Estimates for ideal, clean interfaces

[ML-predicted r²SCAN+rVV10] orthorhombic BaZnOS(010) covered by tetragonal Mo2B(001) (remark: this method failed a lab check: work of separation): work of separation (WoS) = 1.5 J/m2
[ML-predicted r²SCAN+rVV10] α-V2C(110) covered by η′-Cu6Sn5(100): work of separation (WoS) = 4 J/m2